Estimates, from a fitted model

For each compound: ML-estimated static dielectric constant; ML-estimated bulk modulus B [GPa]; ML-estimated Debye temperature [K]
Sr1.99Co0.01TbNbCe0.018O6.036 (I4/m) is 29.4 140 438
RuZrO4 (Pca21) is 23.8 220 540
CrKF4 is 6.1 51 403
CoCl is 6.9 30 216
Cr3CuBi2B5O16 is 12.4 140 496
CsZr0.6W1.4O6 is 24.7 68 293
NdCoS3 is 20.2 80 328
O3Sn0.09SrTi0.91 is 247 170 512
BaAlGaS4 is 8.6 38 273
Zn2DyO5 is 11.7 140 408
BeAlGeO5H is 7.1 140 712
K3B5SO8 is 5.6 47 431
Ba3B0.2Bi1.8O6 is 25.1 54 224
NaSb2O5 is 11.6 120 451
V2KO5 is 9.3 38 348
TiErSbO6 is 19.1 160 494